Crystal, Symmetry, Theory, Result
monoclinic WCoF5, C2/c, ML-r²SCAN+U, stiffness coefficient c66 12.3 GPa
triclinic Rh9Cu3Al6Ra, P1, ML-r²SCAN, density ρ 8.77 g/cc
monoclinic Ni7Zr2, C2/m, ML-r²SCAN, unscreened plasma energy (minimum over polarisation directions) 2.86 eV
monoclinic ordered AgIn0.5Al0.5TeSe, C2, ML-HSE, predicted band-gap energy (incl. SOC) 1.33 eV